Output of a DFT surrogate for materials that may not exist (not calculations).

At the ML-DFT-r2SCAN level, tetragonal SnGeRuAg (space group #99) shows a lowest plasmon energy of 15.4 eV.
At the ML-r2SCAN shifted to the HSE06 gap level, monoclinic CaSb2F12 (space group #5) shows an energy at which direct absorption first reaches 10 per micrometre of 8.22 eV.
According to ML-r2SCAN+U, monoclinic Sr2MnTaO6 (space group #11) has a Poisson's coefficient ν of 0.268.
At the ML-DFT-r2SCAN level, monoclinic Nb6Cr5Si2Ni4 (space group #6) shows an elastic stiffness C33 of 324 GPa.